{"formula": "AgMg (110)/Mo2N (100) (anti-anatase type)", "xc": "ML-r2SCAN+rVV10", "remark": "this method failed a lab check", "W_sep [J m⁻²]": 2.29}